Learned estimates of DFT results for possibly hypothetical materials.

formula, space group, theory, maximum thickness-shear electromechanical coupling coefficient k² [%]
Ag2ZnSiSe2S2, No. 5, ML-r2SCAN, 4.2
Ba3Pm2Cd6Hg3Se12S4, No. 82, ML-r²SCAN+rVV10 and r²SCAN, 2.3
CrTiGeO6, Pm, ML-r²SCAN+U and HSE06, 1.7
CaSc3O5(OH), No. 33, ML-r2SCAN, 0.9
Cs2HgGeTe4, I-42m, ML-r²SCAN+rVV10 and r²SCAN, 1.2
Cu2NiBiS4, P2221, ML-r2SCAN, 0.6
bismuth scandium selenide (BiScSe3), No. 161, ML-r2SCAN, 6.2
Sm2V2O7, P1, ML-r²SCAN+U and HSE06, 4.2
SrAu2NiS4, I222, ML-r²SCAN+rVV10 and r²SCAN, 5.8
gold indium tin telluride (AuInSnTe4), No. 82, ML-r2SCAN, 1.3
VSi47Sn2, No. 198, ML-r2SCAN, 0.2
calcium strontium tin antimonide (CaSrSnSb2), No. 36, ML-r²SCAN+rVV10 and r²SCAN, 3.9
GdScIn2O6, R3, ML-r2SCAN, 0.7
calcium gallium sulfide (Ca2Ga2S5), No. 1, ML-r²SCAN+rVV10 and r²SCAN, 4.9
In3GaO6, Cmc21, ML-r²SCAN and HSE06, 4.1
AlCrSbO6, P42nm, ML-r²SCAN+U and HSE06, 0.2
potassium beryllium fluoride (KBe2F5), No. 5, ML-r2SCAN, 1.0
Be2SiS4, No. 121, ML-r2SCAN, 0.6
Ni2P4Se9S3, No. 5, ML-r²SCAN+rVV10 and r²SCAN, 0.4
bismuth zirconium oxide (Bi2ZrO5), No. 36, ML-r2SCAN, 14.6
yttrium scandium niobium oxide (YSc2Nb3O12), No. 156, ML-r2SCAN, 2.4
beryllium indium selenide (Be3In2Se6), No. 146, ML-r²SCAN+rVV10 and r²SCAN, 0.8
Mg2TeS3, Cc, ML-r2SCAN, 6.4
BiSe2, P21, ML-r²SCAN+rVV10 and r²SCAN, 0.5